Neural-network predictions.

Q: What does ML-DFT-r2SCAN give for Zr4C2Se in No. 166?
A: The reflectance (λ = 450 nm) is 35 %.

Q: What does ML-DFT-r2SCAN give for LaCoNi in No. 74?
A: The reflectance (λ = 450 nm) is 56 %.

Q: What does ML-DFT-r2SCAN give for BaCd2Ga2 in No. 139?
A: The reflectance (λ = 450 nm) is 54 %.

Q: What does ML-DFT-r2SCAN give for GdMn2Ge2 in No. 139?
A: The reflectance (λ = 450 nm) is 44 %.

Q: What does ML-DFT-r2SCAN give for Ce2TiCo15P9 in No. 160?
A: The reflectance (λ = 450 nm) is 50 %.

Task: estimate the ML-DFT-r2SCAN result for Pt9GaSn2 in No. 123.
Answer: reflectance (λ = 450 nm) 62 %

Q: What does ML-DFT-r2SCAN give for Ti3Mn2Rh in No. 123?
A: The reflectance (λ = 450 nm) is 55 %.

Q: What does ML-DFT-r2SCAN give for Ca4PdGa3 in No. 123?
A: The reflectance (λ = 450 nm) is 50 %.